Q: What does ML-r2SCAN+rVV10 give for monoclinic GdTmBi$_{2}$Te$_{6}$ (gadolinium thulium bismuth telluride) (C2/m, #12)?
A: The effective mass of electrons is 0.58 m₀.

Task: estimate the ML-DFT (r2SCAN) result for tetragonal Cs$_{3}$PrV$_{2}$O$_{8}$ (cesium praseodymium vanadium oxide) (P$\bar{4}$2m, #111).
Answer: effective mass of electrons 2.35 m₀